A fitted model's guesses for possibly hypothetical materials (not calculations)

Compound & Space group & Method & Estimated minimum direct band gap [eV] \\
\hline
RbAg2GaV2O8 & P-3, #147 & ML-HSE06 & 4.3 \\
Cs2NiO3 & Cmcm, #63 & ML-r2SCAN & 0.8 \\
KPtIO6 & P312, #149 & ML-HSE06 & 4.0 \\
Y4GaSbS9 & I41/amd & ML-HSE06 & 2.4 \\